Surrogate-model predictions for real and hypothetical materials (not calculations)

| formula | symmetry | system | method | remark | result |
|---|---|---|---|---|---|
| Ba4Ra2Ce3Ag15S18 | P2/c | - | ML-r²SCAN | - | average electron effective mass 2.59 m_0 |
| FeGeF6 | P-1 | at 300 K | ML-r2SCAN+U | - | isotopically pure lattice thermal conductivity 4.4 W/mK |
| CuWO4 | P2/c | - | ML-HSE06 | - | estimated band-gap energy 3.32 eV |
| OsAs2P2 | P21/c | - | ML-r²SCAN | without LO-TO splitting | highest optical phonon frequency at Γ 458 cm-1 |
| CuTiN2 | R-3m | - | ML-r²SCAN | - | hole effective mass m_h* 0.55 m_0 |
| SiBZrOxNy glass (Si:B:Zr = 77:15:8, O:N = 90:10) | - | - | ML-r2SCAN+rVV10 | a learned potential made the glass | Young's modulus 70 GPa |
| Li2AgPaS4 | P2/m | - | ML-r²SCAN | - | estimated band-gap energy 0.75 eV |
| Ag(111) on NiSi2(111) (fluorite structure) | - | - | ML-r2SCAN+rVV10 | this method failed a lab check | work of separation W_sep 2.01 J m⁻² |